Properties predicted by machine learning (not first-principles results)

calcium(001)/ditungsten boride (101) (CuAl2 structure); ML-r2SCAN+rVV10 (remark: this method failed a lab check); work of interfacial separation per unit area 2.37 J/m²
lithium(110)/nickel disilicide (111) (fluorite structure); ML-r2SCAN+rVV10 (remark: this method failed a lab check); work of interfacial separation per unit area 2.19 J/m²
glassy strontium silicon aluminum oxynitride (Si/(Sr+Si+Al) = 0.25, Al/(Sr+Si+Al) = 0.19, N/(N+O) = 0.2); ML-DFT-r2SCAN (remark: a learned potential made the glass); energy of formation (E_form) -2.73 eV per atom
RbO15CS2 in P1, No. 1, (001) surface; ML-RPBE; RPBE ΔE_ads(*H) -0.67 eV
PtNbLaCa2BaO9 in P-1, No. 2; ML-DFT-r2SCAN; CBM effective mass 0.98 m0
PdSn4TiSr4O15 in P2_1/c, No. 14; ML-DFT-r2SCAN; modulus of rigidity 86 GPa
SnF3(111) on a tungsten disulfide (0001) substrate; ML-r2SCAN+rVV10 with HSE06 band edges; valence band offset of SnF3 with respect to WS2 -1.87 eV
intermetallic Th4Ru7In6 in Im-3m, No. 229, (110) surface; ML-r2SCAN+rVV10; surface energy 1.59 J/m²